{"compound": "La2Rh4GaSi3", "space_group": "P-4m2", "method": "ML-DFT (r2SCAN)", "electronic density of states N(E_F) with SO coupling [per eV per atom]": 0.65}
{"compound": "Y6Al2Sn", "space_group": "Immm", "method": "ML-DFT (r2SCAN)", "localized surface plasmon resonance quality factor −ε_1/ε_2 at 633 nm": 0.12}
{"compound": "GaTeBr", "space_group": "Pnnm", "system": "Sn(Ga)", "method": "ML-r2SCAN+rVV10 with HSE06 band edges", "remark": "further charges may be stable", "E_CBM - E(+1/0) [eV]": 1.33}
{"compound": "Sc4Bi2AsSe", "space_group": "P2/m", "method": "ML-DFT (r2SCAN)", "Im ε_inter at ħω = 5 eV": 8.05}
{"compound": "C8H8N8S2Zn", "space_group": "P-1", "method": "ML-r2SCAN+rVV10", "electron effective mass m_e* along the c direction [mₑ]": 5.7}
{"compound": "Y2Ir5B4", "space_group": "C2/m", "method": "ML-DFT (r2SCAN)", "characteristic Debye temperature Θ [K]": 396}
{"compound": "CoMnNdO4", "space_group": "P4122", "method": "ML-r2SCAN+U shifted to the HSE06 gap", "maximum theoretical PV efficiency for a 0.5-micrometer-thick absorber (direct absorption only) [%]": 15.8}
{"compound": "Mg8Al7GaRh24", "space_group": "P4/mbm", "method": "ML-DFT (r2SCAN)", "electronic density of states at the Fermi level N(E_F) [per eV per atom]": 0.593}
{"compound": "CuAu(101)/Ta-ended TaN(0001) (ε-TaN structure)", "method": "ML-r2SCAN+rVV10", "remark": "this method failed a lab check", "wetting angle [°]": 0}
{"compound": "Sc3Ga4Cu2Pt5", "space_group": "Pm", "method": "ML-DFT (r2SCAN)", "minimum plasma energy ħω_p [eV]": 2.69}
{"compound": "La2TmRu2", "space_group": "I4/mmm", "method": "ML-DFT (r2SCAN)", "reflectance at 633 nm [%]": 54.3}
{"compound": "Ba2Rh4Ga3", "space_group": "Cmce", "method": "ML-DFT (r2SCAN)", "estimated E_g (with SOC) [eV]": 0.00}